* amorphous silicon lanthanum oxynitride (La/(Si+La) = 0.07, N/(N+O) = 0.4): ML-r²SCAN (remark: a learned potential made the glass) formation energy -2.13 eV per atom
* amorphous Se0.52As0.33Si0.11Sb0.04: ML-r2SCAN+D3 (remark: a learned potential made the glass) formation energy -0.13 eV per atom
* amorphous S0.87Ge0.13: ML-r2SCAN+D3 (remark: a learned potential made the glass) formation energy -0.06 eV per atom
* amorphous Si56Al33Pr11 oxynitride with 26% N: ML-r²SCAN (remark: a learned potential made the glass) formation energy -2.52 eV per atom